Estimates for ideal, clean interfaces

Within ML-r2SCAN+rVV10, P6/mmm ScB2 (0001) on P4/mmm FePt (001) is found to have a work of separation of 5.97 J/m².

I4/mmm MoSi2 (110) on Fm-3m HfC (100) was studied in ML-r2SCAN+rVV10, where its work of separation equals 2.64 J/m².

Within ML-r2SCAN+rVV10, P4/mmm CoPt (001) on Fm-3m BaF2 (110) (remark: this method failed a lab check: work of separation) is found to have a work of separation of 0.5 J/m².

R-3m PdCoO2(0001) on Pm-3m SrMg(100) was studied in ML-r2SCAN+rVV10, where its work of separation equals 4.35 J/m².

Fm-3m Ni (111) on Fm-3m Co2MnAl (111) was studied in ML-r2SCAN+rVV10, where its work of separation equals 4.54 J/m².

Within ML-r2SCAN+rVV10, Fm-3m Cu (110) on P63/mcm Nb5N6 (10-12) is found to have a work of separation of 2.48 J/m².

Within ML-r2SCAN+rVV10, Os (0001) in contact with NiGe (011) (remark: this method has passed no lab check, and failed one on pairs that react) is found to have a work of separation of 3.06 J/m².

Within ML-r2SCAN+rVV10, P63/mmc Be (0001) on Fm-3m Yb (100) is found to have a work of separation of 2.44 J/m².

Within ML-r2SCAN+rVV10, P213 PtAl(110) on P4/mcc NbTe4(110) is found to have a work of separation of 1.38 J/m².

Within ML-r2SCAN+rVV10, R-3m KBiS2 (10-14) on P4mm BaTiO3 (210) is found to have a work of separation of 1.09 J/m².

Cmcm YGe3 (021) on Fm-3m SrO (100) was studied in ML-r2SCAN+rVV10 (remark: this method failed a lab check: work of separation), where its work of separation equals 0.74 J/m².

Within ML-r2SCAN+rVV10, P63/mmc TlInS2 (0001) on I-42d CdGeAs2 (101) is found to have a work of separation of 0.37 J/m².